The following values are all machine-learning estimates of the named functional's results, rather than calculations or measurements. Some random noise has been added.

Evaluating the capture energy (drop in energy on adding one neutral interstitial to the neutral cluster) for an interstitial boron atom trapped by the C2V complex in α-Ge with ML-predicted HSE06 hybrid DFT gives about 5.57 eV.
Method: ML-predicted HSE06 hybrid DFT; property: total vacancy-dopant binding energy; structure: the GaAs2V complex in Si-I (remark: all defects neutral); value: 4.86 eV.
ML-predicted HSE06 hybrid DFT predicts the pairing energy (neutral pair from neutral constituents, positive means attraction) for a S–Zr defect pair (S(i)–Zr(i)) in diamond-cubic Ge to be 1.6 eV.
System: Al on Si's site next to In on Si's site in diamond cubic Si (Fd-3m); functional: ML-predicted HSE06 hybrid DFT; pairing energy (neutral pair from neutral constituents, positive = bound): 0.4 eV.
For a system consisting of a complex of one vacancy and three Al and one Sn on adjoining lattice sites in silicon-I, the ML-predicted HSE06 hybrid DFT cluster binding energy (isolated neutral vacancy and dopants minus the neutral cluster) is 4.68 eV.
The table lists the ML-predicted HSE06 hybrid DFT E_bind (energy cost of separating the pair) for neutral pair from neutral constituents for the Cu interstitial adjacent to the Cl interstitial in elemental silicon-I as about -0.3 eV.
In this work, the incremental interstitial binding energy for the complex formed when the niobium interstitial joins a cluster of three As substituted next to a vacancy in Ge (remark: all defects neutral) at the ML-predicted HSE06 hybrid DFT level is 2.7 eV.
Next is a complex of one vacancy and three Te on adjoining lattice sites in α-germanium with an extra chlorine atom between lattice sites attached, where ML-predicted HSE06 hybrid DFT puts the interstitial binding energy (relative to the existing neutral cluster and a distant neutral interstitial, positive if bound) at about 2.4 eV.
At the ML-predicted HSE06 hybrid DFT level, the binding energy for neutral pair from neutral constituents (positive means attraction) for Cr at an interstitial site next to substitutional N on the Si site in zinc-blende SiGe (long-range-ordered alloy) is about 2.3 eV.
Method: ML-predicted HSE06 hybrid DFT; property: binding energy (> 0 is attractive) for neutral pair from neutral constituents; structure: the H–Co complex (H_i–Co_Si) in zinc-blende SiGe (modeled as an ordered alloy); value: about 2.2 eV.
The ML-predicted HSE06 hybrid DFT incremental binding energy (separate cluster and interstitial minus the combined complex, all neutral) for the nitrogen interstitial added to a dopant-vacancy complex of composition BiV in diamond cubic Si (Fd-3m) is 3.80 eV.
The value we adopt for the ML-predicted HSE06 hybrid DFT interstitial-to-cluster binding energy of an interstitial copper atom held at a vacancy decorated with four Bi on adjacent substitutional sites in diamond-cubic Ge (Fd-3m) (remark: all defects neutral) is 1.2 eV.
With exchange and correlation described by ML-predicted HSE06 hybrid DFT, the E_bind for neutral defects (positive means attraction) for a copper atom occupying a germanium lattice site complexed with zinc at an interstitial site in zinc-blende Si0.5Ge0.5 (an ordered alloy) is about 2.29 eV.
We report the ML-predicted HSE06 hybrid DFT binding energy (positive if they attract) (between neutral defects) for Ni_Ge–Zr_Ge in α-Ge as 1.5 eV.
For a single carbon interstitial attached to the vacancy-centred InV cluster in Si, the ML-predicted HSE06 hybrid DFT capture energy (drop in energy on adding one neutral interstitial to the neutral cluster) is 5.0 eV.
